Machine-learning estimates, not calculations

Formula, Space group, System, Functional, Result
w-AlN, -, C on N's site next to Zn on Al's site, ML-HSE06, E_B (neutral) 1.06 eV
cubic BN, -, Fe interstitial beside substitutional Se on the N sublattice, surrogate HSE06, binding energy of the pair in charge state +2 -0.95 eV
α-quartz SiO2, -, Hf occupying one Si site with one Zn atom in place of a host Si atom as its nearest neighbour, ML-predicted HSE06, neutral binding energy 1.03 eV
wurtzite GaN, P63mc, substitutional Cl on the N site paired with a single Ta atom replacing Ga at nearest-neighbour distance, ML-estimated HSE06, binding energy of the 0 complex 0.67 eV
beta-Ga2O3, C2/m, complex of an empty Ga lattice site and the C-on-O substitution at nearest-neighbour separation, ML-estimated HSE06, energy gain upon C_O(+4) + v_Ga(+1) → C_O–v_Ga(+5) 6.91 eV
germanium, -, nearest-neighbor pair of interstitial Cu and an In_Ge substitution, surrogate HSE06, binding energy when E_F lies at the valence band's top 0.37 eV
B4 ZnO, -, Sr on the Zn sublattice as a nearest neighbour of Ta on the Zn sublattice, surrogate HSE06, binding energy (positive if they attract) (Sr_Zn(0) + Ta_Zn(+3) → Sr_Zn–Ta_Zn(+3)) 0.14 eV
zircon-type HfSiO4, -, Cu on Hf's site next to a vacancy of O, surrogate HSE06, binding energy (positive if they attract) (Cu_Hf(-1) + v_O(+2) → Cu_Hf–v_O(+1)) 2.12 eV
4H-SiC, -, Zn at a site normally held by Si directly beside Be occupying one Si site, estimated HSE06, reaction energy gain for Be_Si(0) + Zn_Si(0) → Be_Si–Zn_Si(0) 0.51 eV
baddeleyite (ZrO2), -, first-neighbour pair formed by a single N interstitial and Li at a site normally held by Zr, estimated HSE06, binding energy (positive if they attract) (Li_Zr(0) + N_i(+2) → Li_Zr–N_i(+2)) 2.79 eV
GaSb-I, -, vacant Sb site beside a S atom occupying a Sb site, surrogate HSE06, binding energy associated with S_Sb(+1) + v_Sb(-1) → S_Sb–v_Sb(0) 0.66 eV
α-Al2O3, -, Ag on Al's site next to Cl on O's site, surrogate HSE06, fixed-charge binding energy for Ag_Al(-2) + Cl_O(+1) → Ag_Al–Cl_O(-1) 1.67 eV
MgO, Fm-3m, C_Mg-V_Mg complex, surrogate HSE06, binding energy associated with C_Mg(-1) + v_Mg(-2) → C_Mg–v_Mg(-3) 0.05 eV
zinc-blende GaAs, -, arsenic vacancy beside iron on the gallium site, ML-predicted HSE06, binding energy (positive if they attract) (Fe_Ga(-1) + v_As(+1) → Fe_Ga–v_As(0)) 0.93 eV
rutile SnO2, -, vacancy on the Sn sublattice next to interstitial Cu, ML-estimated HSE06, binding energy of the -3 complex 4.09 eV
HfZrO4, Pc, "one Mg atom in place of a host Zr atom with Ta occupying one Hf site as its nearest neighbour, an ordered alloy", estimated HSE06, binding energy of the neutral pair 3.88 eV